Read every value below as a machine-learned estimate of what the stated method would give, not as a calculation or measurement. Some random noise has been added.

If ML-predicted HSE06 hybrid DFT is used for the nearest-neighbour pair of bromine at a site normally held by Se and the Ag_W substitutional defect in WSe2 monolayer, the resulting defect binding energy (pair and separate parts all uncharged, positive means bound) is about 2.0 eV.
In this work, the relaxed work of adhesion for a layer of AgMg (110) on a substrate of LaScO3 (100) with 8.7e14 atoms/cm² of fluorine sandwiched between them (remark: this method failed a lab check: a work of adhesion's change between two substrates) at the ML-predicted r2SCAN+rVV10 level is about 1.17 J/m^2.
Checked the ML-predicted r2SCAN meta-GGA segregation energy per dopant atom for gallium occupying one Si site at the interface that SiGe (110) forms with Co (remark: an idealized interface) and got about -0.14 eV.
Result for the LaGa2 (relaxed from COD 8101139)/Si (100) heterointerface hosting a single platinum interstitial (remark: an idealized interface), ML-predicted r2SCAN meta-GGA level, segregation energy (negative when the best interface site is more stable than a site inside the semiconductor): about -2.5 eV.
